Estimated by a model fitted to DFT

{"formula": "PbFCl-type LaSF(001)/rhombohedral NaLuS2(0001) interface", "xc": "ML-r2SCAN+rVV10", "work of separation W_sep [J m⁻²]": 0.34}
{"formula": "Fd-3m LaNi2(110) on Pnma SrH2(100)", "xc": "ML-r2SCAN+rVV10", "remark": "this method failed a lab check: work of separation", "work of separation W_sep [J m⁻²]": 1.55}
{"formula": "tetragonal Cr5B3(101)/orthorhombic MoP2(021) interface", "xc": "ML-r2SCAN+rVV10", "work of separation W_sep [J m⁻²]": 3.66}
{"formula": "Fm-3m Th(111) on Pm-3m ScPd3(111)", "xc": "ML-r2SCAN+rVV10", "work of separation W_sep [J m⁻²]": 3.22}
{"formula": "rhombohedral Pt2Te3(0001)/cubic PrB6(111) interface", "xc": "ML-r2SCAN+rVV10", "work of separation W_sep [J m⁻²]": 0.56}
{"formula": "hexagonal HfB2(11-20)/tetragonal TaAs(103) interface", "xc": "ML-r2SCAN+rVV10", "work of separation W_sep [J m⁻²]": 2.53}
{"formula": "β-DyH2(111)/face-centered cubic Au(110) interface", "xc": "ML-r2SCAN+rVV10", "work of separation W_sep [J m⁻²]": 2.46}
{"formula": "tetragonal FePt(100)/trigonal Cs2PtC2(10-10) interface", "xc": "ML-r2SCAN+rVV10", "remark": "this method failed a lab check: work of separation", "work of separation W_sep [J m⁻²]": 0.62}
{"formula": "rhombohedral BiI3(01-12)/cubic LaN(100) interface", "xc": "ML-r2SCAN+rVV10", "work of separation W_sep [J m⁻²]": 0.6}
{"formula": "hexagonal LaGa2(10-11)/SiO2(100) (P4_12_12) interface", "xc": "ML-r2SCAN+rVV10", "remark": "this method failed a lab check: work of separation", "work of separation W_sep [J m⁻²]": 2.32}
{"formula": "γ-Ni(100)/InSe(0001) (P6_3/mmc) interface", "xc": "ML-r2SCAN+rVV10", "remark": "this method failed a lab check: work of separation", "work of separation W_sep [J m⁻²]": 1.34}
{"formula": "delafossite PtCoO2(01-12)/rhombohedral SrZrN2(10-14) interface", "xc": "ML-r2SCAN+rVV10", "remark": "this method failed a lab check: work of separation", "work of separation W_sep [J m⁻²]": 1.39}